# Learned estimates of DFT results for possibly hypothetical materials (not first-principles results)

amorphous Si23.4Al8.7B7.5O38.6N21.7 / ML-r2SCAN+rVV10 (remark: a learned potential made the glass) / dens.: 2.6 g cm⁻³